Rh2BeO4 (Fd-3m) | ML-r2SCANh, of the electrons alone, at long wavelengths | optical anisotropy Δn 0.000
AgCdTeF (P4/nmm) | ML-r²SCAN | optical anisotropy Δn 0.320
calcium imide (CaNH) (Pnma) | ML-r²SCAN | optical anisotropy Δn 0.082
protactinium(V) bromide (PaBr5) (C2/c) | ML-HSE06 | optical anisotropy Δn 0.161
CdHfSr3S3O3 (Immm) | ML-r²SCAN | optical anisotropy Δn 0.148
ScBaSe2F (P4/mmm) | ML-r²SCAN | optical anisotropy Δn 0.541
samarium pyrosilicate (Sm2Si2O7) (C2/m) | ML-HSE06 | optical anisotropy Δn 0.057
Al2GaOsReGe (C2) | ML-HSEsol, of the electrons alone, at long wavelengths | optical anisotropy Δn 0.273
RbBa4(AsO4)3 (P63) | ML-r2SCAN0, of the electrons alone, at long wavelengths | optical anisotropy Δn 0.008
CaHf4O9 (P4/n) | ML-HSE06 | optical anisotropy Δn 0.037
MgNiGeO4 (P4122) | ML-HSE06 | optical anisotropy Δn 0.006
V9Nb2ScO23 (P4/n) | ML-HSE06 | optical anisotropy Δn 0.053
ScAc2Rb3F12 (P1) | ML-r²SCAN | optical anisotropy Δn 0.015
Y3BiS6 (P-1) | ML-r2SCAN, of the electrons alone, at long wavelengths | optical anisotropy Δn 0.144
Mn2PbCs3Br9 (P-3m1) | ML-HSE06 | optical anisotropy Δn 0.010
C15H8N2OS (P21) | ML-r2SCAN and HSE06 | optical anisotropy Δn 0.469
LaAuSe2 (Pbcm) | ML-r2SCAN and r2SCAN+rVV10 | optical anisotropy Δn 0.366
MgCuTi2O6 (R3) | ML-r2SCANh, of the electrons alone, at long wavelengths | optical anisotropy Δn 0.175
VMgO3F (P-1) | ML-r2SCAN and HSE06 | optical anisotropy Δn 0.256
Cs2SiSe3 (C2/m) | ML-HSE06 | optical anisotropy Δn 0.131
InAsO2(SeO3)2 (Pm) | ML-HSE06 | optical anisotropy Δn 0.136
Cu2Nd2RaSi3O11 (Pmmn) | ML-r2SCAN+U and HSE06 | optical anisotropy Δn 0.033
C19H15BrO3 (P-3) | ML-HSE06 | optical anisotropy Δn 0.239
Co2Ga2RaBaO8 (P63mc) | ML-HSE06 | optical anisotropy Δn 0.037